Surrogate-model predictions

Crystal  Method  Remark  Ideal work of separation [J/m^2]
Cu<sub>2</sub>HgSiS<sub>4</sub> (010) with an Al (100) overlayer  ML-r²SCAN+rVV10  this method failed a lab check: work of separation  0.79
Fm-3m CoSi2(111) on I4/mcm Ta2Ni(211)  ML-r²SCAN+rVV10  -  4.74
MgO (100) with a MoB<sub>2</sub> (10-14) overlayer  ML-r²SCAN+rVV10  this method failed a lab check: work of separation  1.21
NaN<sub>3</sub> (11-20) with a hexagonal Co (0001) overlayer  ML-r²SCAN+rVV10  this method failed a lab check: work of separation  0.53
CaPtF<sub>6</sub> (11-20) with an Ag (111) overlayer  ML-r²SCAN+rVV10  this method failed a lab check: work of separation  0.98
RbI (110) with a TaB<sub>2</sub> (10-12) overlayer  ML-r²SCAN+rVV10  this method failed a lab check: work of separation  0.71
P3121 Te(10-10) on C2/c Li3TaO4(001)  ML-r²SCAN+rVV10  -  0.29
CaMgC<sub>2</sub>O<sub>6</sub> (10-14) with an YbIn (111) overlayer  ML-r²SCAN+rVV10  this method failed a lab check: work of separation  0.74
tetragonal BaTiO<sub>3</sub> (110) with a Nb<sub>3</sub>Se<sub>4</sub> (10-10) overlayer  ML-r²SCAN+rVV10  this method failed a lab check: work of separation  1.26
Sr<sub>2</sub>Si (001) with a Ta<sub>2</sub>C (01-11) overlayer  ML-r²SCAN+rVV10  this method failed a lab check: work of separation  1.63
Pm-3m FeCo(110) on Fm-3m PtSn2(110)  ML-r²SCAN+rVV10  -  2.89
Ni<sub>2</sub>Si (001) with a CuAu<sub>3</sub> (111) overlayer  ML-r²SCAN+rVV10  -  2.84
Cr(110) on HfSi(111) (FeB structure)  ML-r²SCAN+rVV10  this method has passed no lab check, and failed one on pairs that react  3.6
LiCl (100) with a CaZrO<sub>3</sub> (010) overlayer  ML-r²SCAN+rVV10  -  0.72
Ti<sub>2</sub>O (10-10) with a TiGe<sub>2</sub> (111) overlayer  ML-r²SCAN+rVV10  -  3.75
SnTe (110) with an AlP (110) overlayer  ML-r²SCAN+rVV10  -  0.47
Fd-3m YRh2(110) on I-42d CuGaS2(110)  ML-r²SCAN+rVV10  this method failed a lab check: work of separation  2.1
NbFeSb (110) with a β-W (110) overlayer  ML-r²SCAN+rVV10  this method failed a lab check: work of separation  4.05
GeS (100) with a VRh<sub>3</sub> (111) overlayer  ML-r²SCAN+rVV10  this method failed a lab check: work of separation  1.84
P6/mmm LaGa2(0001) on Pnma Ni2Si(101)  ML-r²SCAN+rVV10  -  2.92
Mg<sub>2</sub>PN<sub>3</sub> (100) with a MgB<sub>2</sub> (10-10) overlayer  ML-r²SCAN+rVV10  this method failed a lab check: work of separation  2.8
ZnAs (100) with a Zn (10-10) overlayer  ML-r²SCAN+rVV10  this method failed a lab check: work of separation  0.83
CaO (100) with a PtAl (100) overlayer  ML-r²SCAN+rVV10  this method failed a lab check: work of separation  1.6
Fm-3m Th(100) on F-43m GaP(100)  ML-r²SCAN+rVV10  this method failed a lab check: work of separation  3.29
Fm-3m Ag(111) on Pnma NiSi(111)  ML-r²SCAN+rVV10  -  2.34
V<sub>3</sub>B<sub>4</sub> (001) with a Hf (0001) overlayer  ML-r²SCAN+rVV10  -  5.23
Pnma PdGe(011) on P63mc MoN(10-11)  ML-r²SCAN+rVV10  -  2.37
Pm-3m Sc3InN(110) on Fm-3m KCl(110)  ML-r²SCAN+rVV10  this method failed a lab check: work of separation  0.91
P4/mmm MnGa(001) on Fd-3m La2Sn2O7(100)  ML-r²SCAN+rVV10  this method failed a lab check: work of separation  2.53
Ag<sub>3</sub>AsS<sub>4</sub> (010) with a CaI<sub>2</sub> (0001) overlayer  ML-r²SCAN+rVV10  -  0.21
hexagonal Si<sub>3</sub>N<sub>4</sub> (10-10) with a Sr<sub>3</sub>As<sub>4</sub> (010) overlayer  ML-r²SCAN+rVV10  -  1.81
interface between Pt (111) and CaO (110)  ML-r²SCAN+rVV10  this method failed a lab check: a work of adhesion's change between two substrates  1.85